Properties predicted by machine learning for real and hypothetical materials (not simulated directly):

## SbOBr3 [P212121]
ML-DFT (r2SCAN) results
vibrational free energy (50 K): 31.6 meV/atom